According to ML-r2SCAN+rVV10, trigonal MgI2(0001) covered by cubic PbTe(111) (remark: this method failed a lab check) has a work of separation of 0.20 J/m².
According to ML-r2SCAN+rVV10, Fm-3m Ba2MgWO6(110) on I-42d AgAlS2(110) (remark: this method failed a lab check) has a work of separation of 1.05 J/m².
At the ML-r2SCAN+rVV10 level, I41/a BaWO4(001) on Im-3m Cr(110), fit 2 (remark: this method failed a lab check) shows a work of separation of 1.74 J/m².
According to ML-r2SCAN+rVV10, I41/a SrMoO4(001) on P-3m1 CaZn2P2(0001) (remark: this method failed a lab check) has a work of separation of 0.61 J/m².
At the ML-r2SCAN+rVV10 level, P-1 In4Sn3O12(001) on P63mc ZnO(11-20) (remark: this method failed a lab check) shows a work of separation of 1.66 J/m².
At the ML-r2SCAN+rVV10 level, hexagonal MoSe2(0001) covered by rutile-type IrO2(110) (remark: this method failed a lab check) shows a work of separation of 0.49 J/m².
According to ML-r2SCAN+rVV10, rhombohedral BiFeO3(11-20) covered by orthorhombic ScGe2(010) (remark: this method failed a lab check) has a work of separation of 2.76 J/m².
According to ML-r2SCAN+rVV10, Fd-3m La2Zr2O7(110) on R3m MoS2(0001) (remark: this method failed a lab check) has a work of separation of 0.30 J/m².
At the ML-r2SCAN+rVV10 level, F-43m ScAuSn(110) on I-42d CuGaS2(110) (remark: this method failed a lab check) shows a work of separation of 1.26 J/m².
According to ML-r2SCAN+rVV10, hexagonal Na3P(10-10) covered by tetragonal Sn(100), coincidence cell 2 (remark: this method failed a lab check) has a work of separation of 0.66 J/m².
According to ML-r2SCAN+rVV10, hexagonal C(0001) covered by ε-Ni3N(0001) (remark: this method failed a lab check) has a work of separation of 0.69 J/m².
At the ML-r2SCAN+rVV10 level, cubic GaAs(110) covered by tetragonal CdSnAs2(100), coincidence cell 2 (remark: this method failed a lab check) shows a work of separation of 0.67 J/m².
According to ML-r2SCAN+rVV10, cubic BaZrO3(110) covered by tetragonal Mo3B2(100), coincidence cell 2 (remark: this method failed a lab check) has a work of separation of 2.07 J/m².
According to ML-r2SCAN+rVV10, cubic SrSe(100) covered by monoclinic HfO2(10-1) (remark: this method failed a lab check) has a work of separation of 0.89 J/m².
According to ML-r2SCAN+rVV10, F-43m GaP(110) on Pnma TcP3(100) (remark: this method failed a lab check) has a work of separation of 1.33 J/m².
At the ML-r2SCAN+rVV10 level, rhombohedral Sr3P2O8(0001) covered by cubic InSb(111)A (remark: this method failed a lab check) shows a work of separation of 0.42 J/m².